Estimated by a model fitted to DFT

Task: estimate the ML-estimated HSE result for the Be-Re pair (Be_Hf–Re_Hf) in monoclinic HfO2 (P2_1/c, #14).
Answer: binding energy Eb for Be_Hf²⁻ + Re_Hf⁺ -> (Be_Hf–Re_Hf)⁻ (isolated defects minus complex) 0.75 eV